Surrogate-model predictions

compound; symmetry; system; functional; migration barrier [eV]
fluorite-type calcium fluoride; -; interstitial K diffusion, 1+ charge state; surrogate r2SCAN; 2.08
TiO2; P42/mnm; Mo migration by the interstitial mechanism, rutile, charge +2; surrogate r2SCAN; 1.74
gallium arsenide (GaAs); -; interstitial Sn diffusion, 1+ charge state; ML-estimated HSE06; 1.05
ZrO2; P42/nmc; Ru migration by the interstitial mechanism, tetragonal, charge 0; surrogate HSE06; 1.68
aluminum nitride (AlN); -; interstitial vanadium diffusion, 1+ charge state; ML-estimated r2SCAN; 2.06
β-gallium oxide; -; vacancy-assisted diffusion of substitutional Mn on Ga sites, 1+ charge state; ML-predicted r2SCAN; 2.59
zinc-blende ZnS; -; interstitial vanadium diffusion, 2+ charge state; ML-estimated HSE06; 1.3
HfO2; Pca21; Pd migration by the interstitial mechanism, polar orthorhombic, charge 0; surrogate r2SCAN; 1.16
aluminum arsenide (AlAs); -; vacancy-assisted diffusion of substitutional Cl on As sites, 3+ charge state; estimated r2SCAN; 2.39
bixbyite indium oxide; -; interstitial Cr diffusion, 1+ charge state; ML-predicted HSE06; 0.78
rutile germanium dioxide; -; interstitial Ar diffusion, 2+ charge state; ML-predicted r2SCAN; 0.88
ordered ferroelectric Hf0.5Zr0.5O2; -; interstitial Ta diffusion, 5+ charge state; ML-HSE06; 2.41
Si; Fd-3m; Se migration by the vacancy mechanism, diamond-cubic, on Si's site, paired with a vacancy of Si, charge +2; ML-r2SCAN; 1.87
gallium antimonide (GaSb); -; interstitial W diffusion, neutral charge state; surrogate HSE06; 1.12
zinc-blende boron arsenide; -; interstitial Nb diffusion, 4+ charge state; surrogate r2SCAN; 2.69
Al2O3; C2/m; As migration by the vacancy mechanism, θ-phase, on O's site, paired with a vacancy of O, charge +1; ML-estimated r2SCAN; 2.79
tetragonal tin monoxide; -; vacancy-assisted diffusion of substitutional C on O sites, neutral charge state; surrogate r2SCAN; 1.56
Cu2O; Pn-3m; Ga migration by the interstitial mechanism, cuprite, charge +3; estimated HSE06; 0.61
orthorhombic yttrium fluoride; -; interstitial Ta diffusion, 2+ charge state; ML-estimated r2SCAN; 1.64
rock-salt tantalum carbide; -; vacancy-assisted diffusion of substitutional Al on C sites; ML-predicted r2SCAN; 4.14
Al; Fm-3m; I migration by the vacancy mechanism, fcc, on Al's site, paired with a vacancy of Al; surrogate r2SCAN; 1.09
bixbyite scandium oxide; -; vacancy-assisted diffusion of substitutional Na on Sc sites, 5- charge state; estimated HSE06; 2.31
α-quartz silica; -; interstitial Be diffusion, neutral charge state; estimated HSE06; 1.26
zircon-type ZrSiO4; -; interstitial Sc diffusion, 1+ charge state; ML-r2SCAN; 0.27
diamond-cubic carbon; -; interstitial Ag diffusion, 1+ charge state; ML-estimated r2SCAN; 2.9
rhombohedral yttrium oxyfluoride; -; interstitial Zr diffusion, 4+ charge state; ML-HSE06; 2.36
rock-salt zirconium nitride; -; vacancy-assisted diffusion of substitutional Cr on N sites; ML-estimated r2SCAN; 3.83
tetragonal strontium titanate; -; vacancy-assisted diffusion of substitutional F on O sites, 1+ charge state; ML-estimated HSE06; 2.04
3C-silicon carbide; -; vacancy-assisted diffusion of substitutional Re on C sites, 1+ charge state; estimated r2SCAN; 5.43
β-silicon nitride; -; interstitial Hf diffusion, 1+ charge state; ML-HSE06; 1.1
C54 titanium disilicide; -; vacancy-assisted diffusion of substitutional F on Si sites; estimated r2SCAN; 1.05
zircon-type hafnium silicate; -; interstitial Pd diffusion, 1+ charge state; ML-estimated r2SCAN; 0.35